Estimates, from a fitted model

Columns: ML-estimated band gap energy [electronvolts]; ML-estimated linear coefficient of thermal expansion [ppm/K]; ML-estimated thermal conductivity [W/(cm K)]
Gd2GeF2 (space group P-3m1), 0.9, 15.5, 0.0237
AlCdInSe4, 2.4, 8.5, 0.0147
CoPSe, 0.43, 8.5, 0.156
ZnSc2S3.18Se0.82, 1.9, 9.3, 0.0290
YBi2Cl0.9Br0.1O4, 2.5, 13.7, 0.0180
CdLi2S4Ti, 2.5, 10.5, 0.0257
K0.75Na1.25Cd5As4, 0.52, 22.0, 0.0129
Sr4YMg3O9, 5.7, 11.8, 0.0220
RbSb0.95Bi0.05S2, 1.9, 28.8, 0.0082
NaP0.3Zr0.7S2 (space group R-3m, rhombohedral), 2.0, 19.3, 0.0116
YAs0.94P0.06S2O, 2.1, 12.0, 0.0184
La0.28Y0.72H3, 2.3, 13.3, 0.0398
Ni0.98Nb0.02O, 3.7, 11.1, 0.209
Rb4Hf3Se14, 1.9, 24.1, 0.0088
As2S2Se, 2.0, 24.7, 0.0150
CuRu0.4Mn0.6O3, 0.72, 9.1, 0.0312
Nd2NiO5Sr, 2.4, 12.1, 0.0240
CdO4Y2 (space group Fd-3m, cubic), 4.3, 6.8, 0.057
Ba0.75Sr0.25Mg5Sb4, 0.8, 17.1, 0.0191
F9MnSr, 2.8, 21.4, 0.0124
Ga1.73As0.27Te0.006, 0.9, 14.9, 0.143
Ag2CdSi1.96Ge0.04Te6, 1.2, 11.4, 0.00473
Cu1.8S0.5Se0.5, 1.5, 16.1, 0.0163
Sb0.12Bi1.88Se0.98S0.74Te1.22, 0.33, 15.3, 0.0057
AgBiCl6K2, 2.7, 24.7, 0.00422
CsTi0.44W1.56O6, 3.4, 11.6, 0.0130
Ag5PS3.95O0.05Cl2, 2.7, 18.7, 0.00228
Si0.3Al4.7C3As, 2.0, 7.4, 0.092
Cs0.57Rb0.43TiPO5, 3.3, 9.2, 0.0188
SmHg3Te4, 0.78, 15.5, 0.00492
CCd2O4, 4.1, 12.3, 0.0323
Ba2Nb2O7, 3.8, 12.2, 0.0130